Rough figures, taken from calculations and perturbed at random

MgO (Fm-3m), Al on Mg's site next to B on Mg's site by approximate HSE06 (remark: Al_Mg–B_Mg(-1) has rearranged away from the named sites; Al_Mg–B_Mg can rearrange into a lower defect) -> location of ε(+1/-1) above the valence band edge 5.65 eV
ZrSiO4 (I41/amd), Al_Si substitution by approximate HSE06 -> thermodynamic 0/-1 level above the valence band 0.44 eV
wurtzite AlN, Ge_Al substitution next to a Ge_Al substitution by approximate HSE06 (remark: the host may rearrange around Ge_Al–Ge_Al(-2)) -> ε(0/-2) − E_V 5.32 eV
monoclinic HfO2, extra N atom between lattice sites as a nearest neighbour of one Sn atom in place of a host Hf atom by approximate HSE06 -> transition level above valence band (+2/+1) 2.25 eV
β-Si3N4 (P63/m), one O atom in an interstitial position and an interstitial O atom on neighbouring sites by approximate HSE06 (remark: O_i–O_i can rearrange into a lower defect) -> (0/-1) level measured from the valence band maximum 2.13 eV
bixbyite Y2O3, substitutional zirconium on the yttrium sublattice paired with a V_O vacancy by approximate HSE06 -> transition level for -1/-2 relative to the VBM 5.82 eV
rhombohedral LaAlO3, Sr at a La site next to a vacancy on the La site by approximate HSE06 -> -3/-4 level relative to the VBM 0.38 eV
zinc-blende SiGe, B on Si's site next to a vacancy of Ge, an ordered alloy by approximate HSE06 (remark: B_Si–v_Ge(-1) can rearrange into a lower defect; B_Si–v_Ge(-2) can rearrange into a lower defect) -> ε(-1/-2) referenced to the valence band edge 1.2 eV
C (Fd-3m), nearest-neighbor pair of a C vacancy and Al substituting for C by approximate HSE06 -> +1/0 ionization level above the VBM 0.19 eV
4H-SiC, P on Si's site next to S on C's site by approximate HSE06 -> energy of the +2/+1 transition above the valence band top 1.8 eV
cubic BN, vacancy on the nitrogen site beside silicon on the boron site by approximate HSE06 -> ε(+2/+1) above the valence band maximum 2.63 eV
InGaZnO4 (P2/m), nearest-neighbor pair of the In vacancy and Sn in place of one In atom, an ordered alloy by approximate HSE06 (remark: the host may rearrange around Sn_In–v_In(+1)) -> (+1/-1) level measured from the valence band maximum 0.96 eV
anatase TiO2, N_O-N_O complex by approximate HSE06 (remark: N_O–N_O(+8) has rearranged away from the named sites; N_O–N_O(+8) may not be converged; N_O–N_O(+6) may not be converged; a level of N_O–N_O may be missing) -> (+8/+6) level measured from the valence band maximum 0.84 eV
α-quartz SiO2, N on O's site next to Zr on Si's site by approximate HSE06 -> (+1/0) level measured from the valence band maximum 1.98 eV
HfSiO4 (I41/amd), N_O-N_O complex by approximate HSE06 -> transition level for +1/0 relative to the VBM 2.66 eV
wurtzite ZnO, empty O lattice site and the Zn monovacancy on neighbouring sites by approximate HSE06 -> position of the +2/+1 level above the VBM -0.15 eV
Hf0.5Zr0.5O2 in hafnia's polar orthorhombic form, with Hf and Zr in alternate (001) planes, Al on Hf's site next to La on Hf's site by approximate HSE06 (remark: the host may rearrange around Al_Hf–La_Hf(0)) -> 0/-2 charge-state transition energy above the VBM 1.53 eV
α-BeO, F on O's site by approximate HSE06 (remark: some electrons of F_O(-3) may be the host's own) -> transition level for -1/-3 relative to the VBM 9.01 eV
2H-MoS2, Cl on S's site next to a vacancy of S by approximate HSE06 -> transition level above valence band (0/-1) 0.61 eV
cubic Sc2O3 (Ia-3), single Zr atom replacing Sc directly beside the Si-on-Sc substitution by approximate HSE06 -> transition level for +1/0 relative to the VBM 5.1 eV
monoclinic Ga2O3, Zn_Ga substitution paired with Zr replacing a Ga atom by approximate HSE06 -> +1/0 ionization level above the VBM 0.59 eV